Surrogate-model predictions

| compound | theory | remark | work of separation [J/m²] |
|---|---|---|---|
| CaAg(001) on top of KZnF₃(100) | estimated r²SCAN+rVV10 | this method failed a lab check: work of separation | 1.4 |
| CuCrO₂(11̄02) on top of TlSe(211) | estimated r²SCAN+rVV10 | - | 0.8 |
| Nb₄AlC₃(0001) on top of V₅Si₃(101) | estimated r²SCAN+rVV10 | - | 4.5 |
| Ag(110) on top of BeTe(111)B | estimated r²SCAN+rVV10 | this method failed a lab check: work of separation | 1 |
| V₃Sb(100) on top of AcOCl(001) | estimated r²SCAN+rVV10 | this method failed a lab check: work of separation | 0.5 |
| R-3m LiCoO2(0001) on R-3c CaCO3(10-11) | estimated r²SCAN+rVV10 | - | 1 |
| P4/nmm SmSF(001) on P-42m AgIn5Se8(001) | estimated r²SCAN+rVV10 | - | 0.3 |
| MgSb₂O₆(001) on top of ZrGeO₄(001) | estimated r²SCAN+rVV10 | - | 3 |
| NbSi₂(101̄0) on top of Mo₃Ge(100) | estimated r²SCAN+rVV10 | - | 4.8 |
| Ti-ended Ti₃SiC₂(0001) with a Sr(111) overlayer | estimated r²SCAN+rVV10 | this method has passed no lab check, and failed one on pairs that react | 1.8 |
| Fm-3m TiN(100) on Cmcm V2B3(010) | estimated r²SCAN+rVV10 | - | 5.8 |
| CsAuCl₃(112) on top of CsCuO(100) | estimated r²SCAN+rVV10 | - | 0.4 |
| Bi₄Se₃(0001) on top of Bi₂Ir₂O₇(100) | estimated r²SCAN+rVV10 | - | 0.6 |
| TiSi(210) with an Al(111) overlayer | estimated r²SCAN+rVV10 | this method has passed no lab check, and failed one on pairs that react | 2.1 |
| Na₃Sb(101̄0) on top of TiO₂(101) (P4₂/mnm) | estimated r²SCAN+rVV10 | - | 0.8 |
| PtSi(210) with a Ni(001) overlayer | estimated r²SCAN+rVV10 | this method has passed no lab check, and failed one on pairs that react | 3.5 |
| Ge(111) on top of CaZn₂P₂(0001) | estimated r²SCAN+rVV10 | - | 1.3 |
| Pnma PdSi(101) on Fm-3m Cu(111) | estimated r²SCAN+rVV10 | - | 2.8 |
| P63/mcm Ti5Si3(10-10) on Pnma Cr3C(010) | estimated r²SCAN+rVV10 | - | 5.2 |
| LuIr₂(110) on top of rhombohedral LaAlO₃(112̄0) | estimated r²SCAN+rVV10 | this method failed a lab check: work of separation | 1.9 |
| TiB(210) with a Pt₃Sn(111) overlayer | estimated r²SCAN+rVV10 | this method has passed no lab check, and failed one on pairs that react | 4 |
| Fm-3m Co(110) on Pm-3m Sc3InN(110) | estimated r²SCAN+rVV10 | - | 3.3 |
| I4/mmm In(001) on R-3 ScCl3(0001) | estimated r²SCAN+rVV10 | this method failed a lab check: work of separation | 0.2 |
| Sr₃P₄(110) on top of AgBr(100) | estimated r²SCAN+rVV10 | - | 1.2 |